Machine-learning estimates, not calculations

* I4/mmm BaO₂(001) on top of R-3m SrUO₄(01-12): ML-r2SCAN+rVV10 separation work 0.58 J m⁻²
* Pm-3m TbMg(110) on top of I4/mmm Rb₂HgO₂(110): ML-r2SCAN+rVV10 (remark: this method failed a lab check: work of separation) separation work 2.05 J m⁻²
* P-3m1 Co₂AlSi₂(01-11) on top of Pm-3m LaCd(100): ML-r2SCAN+rVV10 separation work 2.84 J m⁻²
* Pnma ZrPtGe(001) on P41212 Ti5Si4(100): ML-r2SCAN+rVV10 separation work 3.71 J m⁻²
* Fd-3m HfMo₂(110) on top of Pm-3m SrMg(111): ML-r2SCAN+rVV10 separation work 2.45 J m⁻²
* Pbcn Mo2C(111) on P42/mnm IrO2(100): ML-r2SCAN+rVV10 separation work 4.2 J m⁻²
* I4/mmm TiGa3(112) on P-31m SrSb2O6(10-12): ML-r2SCAN+rVV10 (remark: this method failed a lab check: work of separation) separation work 1.86 J m⁻²
* P6₃/mmc AuSn(10-10) on top of R-3 Mo₃Te₄(01-12): ML-r2SCAN+rVV10 separation work 0.77 J m⁻²
* Fm-3m Na₂S(111) on top of R-3m Bi₄Te₃(10-14): ML-r2SCAN+rVV10 separation work 0.3 J m⁻²
* R-3m PtCoO₂(0001) on top of C2/m Sr₂Ru₃O₁₀(100): ML-r2SCAN+rVV10 separation work 2.42 J m⁻²
* BaWO₄(101) with a TiAl(101) overlayer: ML-r2SCAN+rVV10 (remark: this method failed a lab check: a work of adhesion's change between two substrates) ideal work of separation (W_sep) 0.66 J m⁻²
* Pm-3m SmRh(110) on top of I4/mmm Pt₂Si(101): ML-r2SCAN+rVV10 separation work 2.96 J m⁻²
* Fm-3m ZrC(100) on P63/mmc Sr(10-11): ML-r2SCAN+rVV10 separation work 1.44 J m⁻²
* R3m Sb₂TeSe₂(0001) on top of R-3c Cr₂O₃(0001): ML-r2SCAN+rVV10 separation work 0.48 J m⁻²
* Pnma Cr₃C₂(001) on top of P6/mmm VB₂(10-12): ML-r2SCAN+rVV10 separation work 5.03 J m⁻²
* I4/mcm Ta₂Si(112) on top of P4/mmm NbRu(101): ML-r2SCAN+rVV10 separation work 4.48 J m⁻²
* NbSi₂(11−21) with a CuZn(110) overlayer: ML-r2SCAN+rVV10 (remark: this method has passed no lab check, and failed one on pairs that react) ideal work of separation (W_sep) 2.81 J m⁻²
* Pm-3m TiRe(110) on Cmcm ScSi(111): ML-r2SCAN+rVV10 separation work 4.31 J m⁻²
* LiTaO₃(10−10) with a Ni(111) overlayer: ML-r2SCAN+rVV10 (remark: this method failed a lab check: a work of adhesion's change between two substrates) ideal work of separation (W_sep) 1.46 J m⁻²
* P63/mmc Co(10-10) on I4/mcm Ni2B(110): ML-r2SCAN+rVV10 separation work 4.41 J m⁻²
* Cmc2₁ Cs₂S₃(010) on top of R-3m NaTmS₂(10-14): ML-r2SCAN+rVV10 separation work 0.4 J m⁻²
* I-4 Ni3P(100) on P21/m Pt6Si5(001): ML-r2SCAN+rVV10 separation work 3.22 J m⁻²
* TiN(001) on NbC(001) (rock salt structure): ML-r2SCAN+rVV10 (remark: this method has passed no lab check, and failed one on pairs that react) ideal work of separation (W_sep) 1.32 J m⁻²
* P6/mmm NbB₂(11-20) on top of I4/mmm WSi₂(101): ML-r2SCAN+rVV10 separation work 3.14 J m⁻²
* Cmcm BaCu4S3(010) on I4/mmm KrF2(101): ML-r2SCAN+rVV10 separation work 2.45 J m⁻²
* P6₃/mmc PdTe(10-10) on top of Pm-3m NbIr₃(100): ML-r2SCAN+rVV10 separation work 3 J m⁻²
* Fm-3m ThN(100) on P6/mmm ThNi2(10-11): ML-r2SCAN+rVV10 separation work 2.33 J m⁻²
* I4/mmm VNi3(112) on Fd-3m Si(111): ML-r2SCAN+rVV10 (remark: this method failed a lab check: work of separation) separation work 3.83 J m⁻²
* Cmcm FeAl₆(100) on top of Fm-3m Mg₂Si(110): ML-r2SCAN+rVV10 (remark: this method failed a lab check: work of separation) separation work 1.54 J m⁻²
* Fm-3m Co₂MnSi(111) on top of Pm-3m NiAl(110): ML-r2SCAN+rVV10 separation work 3.35 J m⁻²
* F-43m GaP(110) on Fm-3m NaBr(100): ML-r2SCAN+rVV10 separation work 0.21 J m⁻²
* Fm-3m SrS(100) on top of Fddd Ag₂SeO₄(001): ML-r2SCAN+rVV10 separation work 0.87 J m⁻²